Surrogate-model predictions

crystal & symmetry & system & functional & remark & result \\
\hline
monoclinic HfO₂ & - & complex formed by Al substituting for Hf and Re substituting for Hf & ML-HSE & shallow levels aren't counted & transition level above valence band (-1/-2) 5.01 eV \\
monoclinic ZrO2 & P21/c & La on Zr's site next to interstitial Li & estimated HSE & shallow levels aren't counted & transition level above valence band (-1/-2) 5.21 eV \\
ordered Hf₀.₅Zr₀.₅O₂ & Pc, No. 7 & complex formed by Lu substituting for Zr and Sc substituting for Hf, ordered alloy structure & ML-estimated HSE & shallow levels aren't counted & transition level above valence band (0/-2) 1.15 eV \\
β-Si3N4 & P63/m & Sn on Si's site next to interstitial H & ML-estimated HSE & shallow levels aren't counted & transition level above valence band (-1/-3) 5.14 eV \\
4H-SiC & P6₃mc, No. 186 & complex formed by Ga substituting for C and Ga substituting for Si & surrogate HSE & shallow levels aren't counted & transition level above valence band (+2/+1) 0.11 eV \\